Y4Al2Si4Ni5Au in P-4m2, No. 115
functional: ML-r²SCAN
ωp: 4.30 eV

Y in P63/mmc, No. 194, Ba at infinite dilution
functional: ML-r²SCAN
ΔH_sol (elemental solute reference): 1.00 eV

LaMg3 (100) (Fm-3m)/SrBi2O4 (100) (C2/m) interface
functional: ML-r2SCAN+rVV10
remark: this method failed a lab check
work of separation: 1.05 J m⁻²

film of YCuS2 (100) (Pnma) on Pb2ZrTiO6 (110) (I4mm) [perovskite (100)]
functional: ML-r2SCAN+rVV10 with HSE06 band edges
valence-band offset (YCuS2 minus Pb2ZrTiO6): 2.02 eV

Mg2Hf2Te4IBr3 in P3m1, No. 156
functional: ML-r²SCAN
incompressibility: 16.9 GPa

Ta2WC2 in P4/nmm, No. 129
functional: ML-r²SCAN
bulk resistivity at room temperature: 16.9 uOhm cm

Os (10-10) (P63/mmc)/NaTmS2 (10-14) (R-3m) interface
functional: ML-r2SCAN+rVV10
remark: this method failed a lab check
work of separation: 1.79 J m⁻²

Ca3PdPt8 in R3m, No. 160
functional: ML-r2SCAN+rVV10
predicted bandgap: 0.00 eV

PtSeO3 in C2/m, N on O's site
functional: ML-r2SCAN with HSE06 band edges
remark: further charges may be stable
(0/1+) donor level above the valence band: 0.08 eV

non-crystalline Hf30.6Al4.7Si3.9O30.4N30.4
functional: ML-r2SCAN+rVV10
remark: a learned potential made the glass
formation energy: -2.57 eV/atom

Si2TeS3 in C2, No. 5, T = 300 K
functional: ML-r2SCAN+rVV10
isotopically pure κph: 7.6 W/(m K)

CePoCl in Pnma, No. 62, (001)-oriented surface, from the bulk band edges
functional: ML-r2SCAN+rVV10
ionisation energy: 4.86 eV

LaGa3O6 in C2/c, No. 15
functional: ML-r2SCAN+rVV10
shear modulus G: 48.0 GPa

Fe3GaO6 in Pc, (100) surface
functional: ML-r²SCAN
surface energy γ: 1.22 J m⁻²

Rb2MgGeS4 in I-4, No. 82
functional: ML-r2SCAN, averaged at 300 K, over all directions
avg. mh*: 2.11 m₀

Sn (101)/single-layer Sb2Te3 contact
functional: ML-r2SCAN+rVV10
unrelaxed work of adhesion: 0.44 J m⁻²